A fitted model's guesses for possibly hypothetical materials (not first-principles results)

With ML-r2SCAN shifted to the HSE06 gap, we obtain for TlC4O2F2 in P-1 a photovoltaic efficiency limit of a 0.5 μm film from direct optical transitions of 0 %. Calculations on K6BaBr8 in Fm-3m with ML-r2SCAN+rVV10 shifted to the HSE06 gap yield a photovoltaic efficiency limit of a 0.5 μm film from direct optical transitions of 0 %. With ML-r2SCAN+rVV10 shifted to the HSE06 gap, we obtain for Na2Ca3Cl8 in C2/m a photovoltaic efficiency limit of a 0.5 μm film from direct optical transitions of 0 %. With ML-r2SCAN shifted to the HSE06 gap, we obtain for CsKP2H4O8 in P21/c a photovoltaic efficiency limit of a 0.5 μm film from direct optical transitions of 0 %.